Values estimated by a neural network for real and hypothetical materials (not first-principles results).

Fm-3m KCl(110) on Fm-3m Cs2SnCl6(111) by ML-r2SCAN+rVV10 (remark: this method failed a lab check) → interface separation energy 0.2 J m⁻²
tetragonal ZrO2(100) on tetragonal CuInS2(101), lattice match 2 by ML-r2SCAN+rVV10 (remark: this method failed a lab check) → interface separation energy 1.0 J m⁻²